Estimates, from a fitted model

Columns: ML-estimated band gap [eV]; ML-estimated formation enthalpy [eV/atom]; ML-estimated Debye temperature [K]
La6Ni2O15Si2 3.79 -3.3 430
LaTiNbSe6 0.41 -1.3 220
Fe0.23Cu0.77O 1.60 -1.0 360
ErSCl 3.85 -2.5 220
Ba3AlSb2.55Bi0.45 0.63 -1.0 180
PrCd3As3 0.42 -0.57 230
K2Ba3Se4 3.08 -2.0 180
K3Ga2As3 1.20 -0.55 210
KAsRu2O8 1.09 -1.3 320
KGaS1.8Se0.2 3.20 -1.3 240
Li2CoSe4Ge 1.70 -0.77 240
Ga0.6B0.4N (P63mc) 4.34 -0.8 760
Cs0.99K0.01ErZnSe3 2.54 -1.6 180
Sn0.7Zr0.3O2 4.27 -2.5 570
Sn3W0.25Mo0.75O6 2.29 -1.7 220
RuAs4 (P-1) 0.29 -0.31 410
K2SiCl6 5.40 -1.8 200
Rb9Tb6Hg2Br29 3.50 -2.0 130
SrYbS 0.99 -1.8 230
Ge0.25Si0.75C 2.87 -0.25 970
La2.94Ce0.06AsS5Br2 2.83 -1.9 240
K0.6Rb1.4SrCr2O8 (R-3m) 2.69 -2.3 290
As3Pb6SeI3O11 2.81 -1.2 180
SrSi0.7Pt0.3O3 (Pm-3m) 2.63 -2.8 480
CuHgSI0.85Br0.15 1.82 -0.33 150
WS0.59Se1.41 1.73 -0.71 240
Cd(LiO)2 3.78 -1.8 480
Sc1.27Ti1.73O4 0.60 -3.4 600
Ag3SeIO3 2.13 -0.47 140
PbMn0.5Si0.5O3 2.20 -2.0 290
Ir0.536Mg0.134Se2 1.02 -0.41 220
PPb2Br3Cl4 3.31 -0.9 140